Estimates, from a fitted model

For each compound: ML-estimated average volume per atom [Å³]; ML-estimated total thermal conductivity [W/(cm K)]
Ti3BAs = 13.87, 0.192
Ba4AgAl2Bi8I3O18 = 19.37, 0.0081
TbP2O4Cl = 16.35, 0.0249
cubic Cu13Ge3SiS16 (P-43n) = 17.79, 0.0236
Ca12TbAl6 = 31.1, 0.0128
tetragonal Tl6SeBr4 (P4/mnc) = 33.1, 0.00320
triclinic FeTeAs2O7 (P-1) = 13.68, 0.0219
ErPt4Hg = 17.53, 0.124
Sm4O3N2 = 16.12, 0.0246
Ge12Lu = 20.1, 0.145
Cc Rb3Cr2CoGe5O14 = 14.50, 0.0198
ReAsOF8 = 15.00, 0.0105
Te9O26 = 11.42, 0.311
La2Ti3MoO12 = 12.48, 0.0198
CdAl1.96Sc0.04S4 = 22.6, 0.0220
Mn3Hg2O8 = 11.61, 0.0287
K4Mg3F10 = 13.64, 0.0453
LaBiPO = 22.9, 0.050
cubic ZrPt2 (Fd-3m) = 16.99, 0.089
Ge2Rh5 = 13.90, 0.077
tetragonal HfSe4I6 (P4_2/ncm) = 36.0, 0.0069
cubic MgHfPt2 (Fm-3m) = 16.80, 0.357
AgRh2Se3.9Te0.1 = 20.3, 0.0159
BaFe4InO7 = 13.14, 0.0288